Estimated by a model fitted to DFT

3C-SiC (F-43m), nearest-neighbor pair of a La atom occupying a Si site and C on the Si site; surrogate HSE06; complex binding energy with E_F at the conduction band's bottom 0.69 eV
Al2O3 (C2/m), interstitial nitrogen diffusion, θ-phase, charge +3; ML-predicted r2SCAN; migration energy 1.27 eV